Y2ScPtAu2Ga3 (Amm2) by ML-DFT-r2SCAN → compressional wave velocity 4.21 km/s
silver copper gallium selenide (AgCuGa2Se4) (I-4) by ML-DFT-r2SCAN → compressional wave velocity 4.15 km/s
Sr3MgBe5As6 (P31m) by ML-DFT-r2SCAN → compressional wave velocity 5.49 km/s
Pr3Nb2AsO12 (R-3) by ML-DFT-r2SCAN → compressional wave velocity 6.07 km/s